formula	space group	theory	interband ε2 (1 eV)
La4Pt2O	P21/m	ML-r2SCAN meta-GGA	31.6
TiV2Tc3	P4/mmm	ML-r2SCAN meta-GGA	29.7
La5Cu2	Ibam	ML-r2SCAN meta-GGA	49.8
TiFe9Cu4AgSn	P4mm	ML-r2SCAN meta-GGA	43.0
Ti2Pt3Cu4	C2/m	ML-r2SCAN meta-GGA	29.7
Ti5Mo4Ni	P4/mmm	ML-r2SCAN meta-GGA	43.8
La2Pt2Ga	C2/c	ML-r2SCAN meta-GGA	39.3
LaPdSn	P21/c	ML-r2SCAN meta-GGA	31.0
Zr6PtSi2	P-62m	ML-r2SCAN meta-GGA	33.7
LaAuZn	Pnma	ML-r2SCAN meta-GGA	48.5
SrSn2Ir	R-3m	ML-r2SCAN meta-GGA	19.0
Ir3MgGe2	P4/mmm	ML-r2SCAN meta-GGA	18.0
Mg14Ga7Sn3Pd6Pt6	Cmcm	ML-r2SCAN meta-GGA	44.3
Y5RuSn4	P4/mmm	ML-r2SCAN meta-GGA	34.9
TiTaNbMo	Imm2	ML-r2SCAN meta-GGA	41.6
In12Bi3Sb	P4/mmm	ML-r2SCAN+rVV10	59